Machine-learning estimates, not calculations

compound & space group & system & theory & remark & result \\
\hline
argutite (germanium dioxide) & - & Ga–In complex (Ga_Ge–In_Ge) & estimated HSE06 & shallow levels aren't counted & (-/2-) double acceptor level above the valence band 0.93 eV \\
monoclinic zirconia & - & In–K complex (In_Zr–K_i) & ML-predicted HSE06 & shallow levels aren't counted & (0/2-) transition level above the valence band 5.16 eV \\
HZO (HfZrO4) & No. 7 & B–O complex (B_Hf–O_i), ordered mixed crystal & ML-HSE06 & shallow levels aren't counted & (-/3-) transition level above the valence band 2.47 eV \\
cassiterite (tin dioxide) & - & Be–Na complex (Be_Sn–Na_i) & ML-HSE06 & shallow levels aren't counted & (0/-) acceptor level above the valence band 0.97 eV \\
magnesium oxide (MgO) & No. 225 & B–C complex (B_Mg–C_Mg) & surrogate HSE06 & shallow levels aren't counted & (0/-) acceptor level above the valence band 5.12 eV \\
ZB gallium arsenide & - & Mo–vacancy complex (Mo_Ga–Vac_As) & estimated HSE06 & shallow levels aren't counted & (2+/+) double donor level above the valence band 0.17 eV \\
rhombohedral lanthanum aluminate & No. 167 & Ge–vacancy complex (Ge_La–Vac_O) & estimated HSE06 & shallow levels aren't counted & (-/2-) double acceptor level above the valence band 4.84 eV \\
hafnium silicate (HfSiO4) & No. 141 & Cl–Sr complex (Cl_O–Sr_Hf) & surrogate HSE06 & shallow levels aren't counted & (+/0) donor level above the valence band 0.76 eV \\
beta-Ga2O3 & C2/m & Ag on Ga's site next to C on O's site & ML-predicted HSE06 & shallow levels aren't counted & (2+/0) transition level above the valence band 3.05 eV \\
cubic BAs & F-43m & As on B's site next to Ge on B's site & estimated HSE06 & shallow levels aren't counted & (3+/2+) triple donor level above the valence band 0.34 eV \\
wurtzite gallium nitride & - & Mn–Sb complex (Mn_Ga–Sb_Ga) & ML-estimated HSE06 & shallow levels aren't counted & (2+/+) double donor level above the valence band 0.82 eV \\
InGaZnO4 & P2/m & Sn on Ga's site next to Zn on O's site, an ordered alloy & estimated HSE06 & shallow levels aren't counted & (3+/+) transition level above the valence band 1.62 eV \\
cubic calcium fluoride & - & Cl–Ga complex (Cl_F–Ga_Ca) & ML-HSE06 & shallow levels aren't counted & (3+/2+) triple donor level above the valence band 0.75 eV \\
o-hafnium oxide & No. 29 & In–Co complex (In_Hf–Co_i) & ML-predicted HSE06 & shallow levels aren't counted & (-/2-) double acceptor level above the valence band 5.15 eV \\
anatase titanium dioxide & - & Mg–Re complex (Mg_Ti–Re_Ti) & ML-predicted HSE06 & shallow levels aren't counted & (+/0) donor level above the valence band 2.9 eV \\
theta-alumina & - & Si–Ni complex (Si_O–Ni_i) & ML-estimated HSE06 & shallow levels aren't counted & (4+/2+) transition level above the valence band 1.44 eV \\
wurtzite zinc oxide & No. 186 & Ta–Li complex (Ta_Zn–Li_i) & surrogate HSE06 & shallow levels aren't counted & (3+/2+) triple donor level above the valence band 1.72 eV \\
β-Si3N4 & P63/m & Be on Si's site next to Ti on Si's site & estimated HSE06 & shallow levels aren't counted & (2-/3-) triple acceptor level above the valence band 4.9 eV \\
2H-aluminum nitride & - & As–B complex (As_N–B_Al) & ML-estimated HSE06 & shallow levels aren't counted & (4+/3+) transition level above the valence band 0.28 eV \\
2H-MoS2 & P63/mmc & In on Mo's site next to Te on S's site & surrogate HSE06 & shallow levels aren't counted & (0/-) acceptor level above the valence band 0.15 eV \\
β-silicon carbide & - & P–Cl complex (P_Si–Cl_i) & surrogate HSE06 & shallow levels aren't counted & (2+/0) transition level above the valence band 1.53 eV \\
cubic scandium oxide & - & Br–Cl complex (Br_O–Cl_i) & surrogate HSE06 & shallow levels aren't counted & (0/2-) transition level above the valence band 5.38 eV \\
low quartz (silica) & - & Ca–Zr complex (Ca_Si–Zr_Si) & ML-estimated HSE06 & shallow levels aren't counted & (-/2-) double acceptor level above the valence band 3.52 eV \\
h-BN & P63/mmc & Ge on B's site next to P on B's site & estimated HSE06 & shallow levels aren't counted & (3+/2+) triple donor level above the valence band 1.33 eV \\
c-silicon & - & Co–Cr complex (Co_i–Cr_i) & ML-HSE06 & shallow levels aren't counted & (2+/+) double donor level above the valence band 0.43 eV \\
zinc-blende SiGe & F-43m & interstitial Be next to interstitial F, an ordered alloy & ML-HSE06 & shallow levels aren't counted & (+/-) transition level above the valence band 0.78 eV \\
bixbyite yttrium oxide & - & Fe–Na complex (Fe_Y–Na_i) & ML-estimated HSE06 & shallow levels aren't counted & (0/-) acceptor level above the valence band 4.9 eV \\
diamond (carbon) & - & Cd–Be complex (Cd_C–Be_i) & surrogate HSE06 & shallow levels aren't counted & (0/-) acceptor level above the valence band 2.51 eV \\
zinc-blende indium phosphide & - & Re–C complex (Re_In–C_i) & ML-HSE06 & shallow levels aren't counted & (2+/+) double donor level above the valence band 0.31 eV \\
bixbyite indium oxide & - & Ti–Mn complex (Ti_In–Mn_i) & estimated HSE06 & shallow levels aren't counted & (3+/2+) triple donor level above the valence band 1.58 eV \\